Surrogate-model predictions

Task: estimate the surrogate HSE06 result for Ca on Hf's site next to Mn on Hf's site in polar orthorhombic HfO2 (Pca21).
Answer: Fermi-level-dependent binding energy at mid-gap -0.11 eV